Machine-learning estimates, not calculations

At the surrogate HSE06 hybrid DFT level, lutetium diffusing interstitially in hexagonal BN (+1 charge state) shows a migration barrier of 0.35 eV.
According to ML-estimated r2SCAN meta-GGA, vacancy-assisted diffusion of substitutional manganese on nitrogen sites in rock-salt TiN has a migration barrier of 4.24 eV.
At the ML-predicted r2SCAN meta-GGA level, vacancy-assisted diffusion of substitutional iron on zirconium sites in tetragonal ZrO<sub>2</sub> (-5 charge state) shows a migration barrier of 2.48 eV.
According to surrogate r2SCAN meta-GGA, tellurium diffusing interstitially in zinc-blende InP (neutral) has a migration barrier of 0.88 eV.
At the ML-r2SCAN meta-GGA level, Be migration by the interstitial mechanism in ZnS (F-43m) (zinc-blende, charge +2) shows a migration barrier of 0.81 eV.
At the estimated r2SCAN meta-GGA level, vacancy-assisted diffusion of substitutional cadmium on aluminum sites in corundum Al<sub>2</sub>O<sub>3</sub> (-4 charge state) shows a migration barrier of 2.49 eV.
According to surrogate HSE06 hybrid DFT, Ru migration by the interstitial mechanism in LiTaO3 (R3c) (rhombohedral, charge +1) has a migration barrier of 1.99 eV.
According to ML-estimated r2SCAN meta-GGA, vacancy-assisted diffusion of substitutional sulfur on titanium sites in C54 TiSi<sub>2</sub> has a migration barrier of 3.97 eV.
At the ML-predicted r2SCAN meta-GGA level, chlorine diffusing interstitially in rock-salt MgO (+3 charge state) shows a migration barrier of 1.68 eV.
According to surrogate r2SCAN meta-GGA, tellurium diffusing interstitially in β-Si<sub>3</sub>N<sub>4</sub> (-2 charge state) has a migration barrier of 0.25 eV.
At the ML-HSE06 hybrid DFT level, zirconium diffusing interstitially in diamond-cubic C (+1 charge state) shows a migration barrier of 2.41 eV.
At the surrogate r2SCAN meta-GGA level, nitrogen diffusing interstitially in zinc-blende GaP (neutral) shows a migration barrier of 1.27 eV.
According to ML-r2SCAN meta-GGA, antimony diffusing interstitially in rhombohedral LaAlO<sub>3</sub> (+1 charge state) has a migration barrier of 1.13 eV.
According to ML-HSE06 hybrid DFT, vacancy-assisted diffusion of substitutional chlorine on arsenic sites in zinc-blende AlAs (-1 charge state) has a migration barrier of 3.18 eV.
According to ML-r2SCAN meta-GGA, molybdenum diffusing interstitially in wurtzite AlN (+3 charge state) has a migration barrier of 2.15 eV.
According to ML-r2SCAN meta-GGA, vacancy-assisted diffusion of substitutional palladium on platinum sites in fcc Pt has a migration barrier of 1.5 eV.
At the ML-estimated r2SCAN meta-GGA level, vacancy-assisted diffusion of substitutional zinc on silicon sites in diamond-cubic Si (+1 charge state) shows a migration barrier of 1.27 eV.
According to surrogate r2SCAN meta-GGA, manganese diffusing interstitially in ordered zinc-blende SiGe (+2 charge state) has a migration barrier of 0.68 eV.
At the ML-predicted HSE06 hybrid DFT level, hafnium diffusing interstitially in cuprite Cu<sub>2</sub>O (+4 charge state) shows a migration barrier of 1.11 eV.
At the ML-r2SCAN meta-GGA level, antimony diffusing interstitially in bixbyite Sc<sub>2</sub>O<sub>3</sub> (+3 charge state) shows a migration barrier of 1.87 eV.
According to ML-estimated r2SCAN meta-GGA, vanadium migration by the interstitial mechanism in HfSiO4 (I41/amd) (zircon-type, charge +3) has a migration barrier of 0.74 eV.
According to ML-estimated HSE06 hybrid DFT, potassium diffusing interstitially in tetragonal SnO (+1 charge state) has a migration barrier of 0.44 eV.
At the ML-estimated r2SCAN meta-GGA level, palladium diffusing interstitially in orthorhombic Si<sub>2</sub>N<sub>2</sub>O (+2 charge state) shows a migration barrier of 0.67 eV.
At the ML-r2SCAN meta-GGA level, Fe migration by the interstitial mechanism in HfO2 (Pca21) (polar orthorhombic, charge +2) shows a migration barrier of 2.66 eV.